Estimated by a model fitted to DFT

{"formula": "corundum (aluminium oxide)", "case": "pair made of a K interstitial defect and substitutional Ge on the Al site", "xc": "estimated HSE06", "remark": "shallow levels aren't counted", "(2+/0) CTL above the VBM [eV]": 5}
{"formula": "4H-silicon carbide", "case": "pair made of a K interstitial defect and substitutional Sn on the Si site", "xc": "ML-HSE06", "E_bind (Sn_Si⁰ + K_i⁺ ⇌ (Sn_Si–K_i)⁺, > 0 is attractive) [eV]": 0.11}
{"formula": "magnesia (MgO)", "case": "pair made of a Na interstitial defect and substitutional Ba on the Mg site", "xc": "estimated HSE06", "E_bind (neutral defects, > 0 is attractive) [eV]": 0.06}
{"formula": "BeO", "sg": "P63mc", "case": "Re migration by the interstitial mechanism, wurtzite, charge 0", "xc": "ML-HSE06", "migration barrier [eV]": 1.74}
{"formula": "α-quartz silicon dioxide", "case": "N hopping between interstitial positions, q = +3", "xc": "ML-HSE06", "migration barrier [eV]": 1.38}
{"formula": "zinc-blende GaP", "sg": "F-43m", "case": "Zn on Ga's site next to interstitial Cl", "xc": "surrogate HSE06", "E_bind (Zn_Ga⁻ + Cl_i⁻ ⇌ (Zn_Ga–Cl_i)²⁻, > 0 is attractive) [eV]": -0.2}
{"formula": "orthorhombic disilicon dinitride oxide", "case": "Ru hopping between interstitial positions, q = +1", "xc": "ML-HSE06", "migration barrier [eV]": 0.64}
{"formula": "indium(III) phosphide (InP)", "case": "pair made of substitutional Sb on the In site and substitutional Cl on the P site", "xc": "ML-estimated HSE06", "remark": "shallow levels aren't counted", "(2+/+) CTL above the VBM [eV]": 0.87}
{"formula": "silicon (Si)", "case": "pair made of Pd on a lattice site and Cr on a lattice site", "xc": "surrogate HSE06", "E_bind (Cr_Si⁰ + Pd_Si⁻ ⇌ (Cr_Si–Pd_Si)⁻, > 0 is attractive) [eV]": 0.91}
{"formula": "cubic diamond (carbon)", "case": "pair made of a Cr interstitial defect and Sn on a lattice site", "xc": "surrogate HSE06", "E_bind (Sn_C⁰ + Cr_i⁺ ⇌ (Sn_C–Cr_i)⁺, > 0 is attractive) [eV]": 0.69}
{"formula": "α-quartz germanium oxide", "sg": "P3121, trigonal", "case": "pair made of a Fe interstitial defect and substitutional Cd on the Ge site", "xc": "ML-HSE06", "E_bind (Cd_Ge⁻ + Fe_i²⁺ ⇌ (Cd_Ge–Fe_i)⁺, > 0 is attractive) [eV]": 2.91}
{"formula": "monoclinic HfO2", "sg": "P21/c", "case": "Re on Hf's site next to Y on Hf's site", "xc": "ML-HSE06", "E_bind (Fermi energy at the conduction band edge, > 0 is attractive) [eV]": -0.47}
{"formula": "aluminum nitride (AlN)", "case": "pair made of substitutional Li on the Al site and substitutional Fe on the Al site", "xc": "ML-predicted HSE06", "E_bind (Fe_Al⁻ + Li_Al²⁻ ⇌ (Fe_Al–Li_Al)³⁻, > 0 is attractive) [eV]": -1.01}
{"formula": "CaF2", "sg": "Fm-3m", "case": "Pt migration by the interstitial mechanism, fluorite-type, charge +2", "xc": "ML-estimated r2SCAN", "migration barrier [eV]": 2.31}
{"formula": "ceria (cerium(IV) oxide)", "case": "pair made of a Co interstitial defect and substitutional Mo on the Ce site", "xc": "estimated HSE06", "E_bind (Mo_Ce²⁺ + Co_i⁺ ⇌ (Mo_Ce–Co_i)³⁺, > 0 is attractive) [eV]": 0.46}
{"formula": "monoclinic gallia", "case": "pair made of substitutional Ge on the Ga site and substitutional Cd on the Ga site", "xc": "surrogate HSE06", "E_bind (Cd_Ga⁺ + Ge_Ga⁺ ⇌ (Cd_Ga–Ge_Ga)²⁺, > 0 is attractive) [eV]": -0.14}
{"formula": "gallium(III) nitride (GaN)", "case": "pair made of substitutional Zn on the Ga site and substitutional Mn on the Ga site", "xc": "estimated HSE06", "E_bind (Fermi energy at the conduction band edge, > 0 is attractive) [eV]": -0.48}
{"formula": "bixbyite In2O3", "sg": "Ia-3", "case": "Y on In's site next to Y on In's site", "xc": "ML-HSE06", "E_bind (Fermi energy at mid-gap, > 0 is attractive) [eV]": -0.02}
{"formula": "hexagonal lanthanum(III) oxide", "sg": "P-3m1, trigonal", "case": "pair made of substitutional Re on the La site and substitutional Fe on the La site", "xc": "estimated HSE06", "E_bind (Fermi energy at mid-gap, > 0 is attractive) [eV]": 0.67}
{"formula": "2H-tungsten diselenide", "sg": "P63/mmc, hexagonal", "case": "pair made of substitutional Zn on the W site and substitutional Cl on the Se site", "xc": "ML-estimated HSE06", "E_bind (Cl_Se⁺ + Zn_W⁻ ⇌ (Cl_Se–Zn_W)⁰, > 0 is attractive) [eV]": 1.3}
{"formula": "2H-molybdenum(IV) sulfide", "sg": "P63/mmc, hexagonal", "case": "pair made of the Mo vacancy and substitutional N on the S site", "xc": "estimated HSE06", "remark": "shallow levels aren't counted", "(0/−) CTL above the VBM [eV]": 0.16}
{"formula": "beta-silicon nitride", "case": "pair made of substitutional Zn on the Si site and antisite Si on the N sublattice", "xc": "ML-predicted HSE06", "E_bind (Si_N⁻ + Zn_Si²⁻ ⇌ (Si_N–Zn_Si)³⁻, > 0 is attractive) [eV]": -0.72}
{"formula": "zinc(II) oxide (ZnO)", "case": "pair made of a Be interstitial defect and substitutional N on the O site", "xc": "estimated HSE06", "E_bind (N_O⁻ + Be_i²⁺ ⇌ (N_O–Be_i)⁺, > 0 is attractive) [eV]": 1.8}
{"formula": "rhombohedral lanthanum aluminum oxide", "case": "pair made of a C interstitial defect and substitutional Y on the Al site", "xc": "ML-estimated HSE06", "remark": "shallow levels aren't counted", "(−/2−) CTL above the VBM [eV]": 4.08}